According to ML-r2SCAN with hybrid band edges, a film of DyInO3 on GaN (remark: a learned potential made the glass; this method failed a lab check; 4f levels left out) has a CBO (DyInO3 minus GaN) of -0.5 eV.